Rough figures, taken from calculations and perturbed at random

* HfO2 (Pca21), vacancy on the Hf site: approximate HSE06 (remark: v_Hf(-4) may not be converged; v_Hf can rearrange into a lower defect) thermodynamic -2/-4 level above the valence band 2.06 eV
* 4H-SiC, vacancy of Si next to interstitial F: approximate HSE06 (remark: v_Si–F_i can rearrange into a lower defect) transition level above valence band (-2/-3) 2.99 eV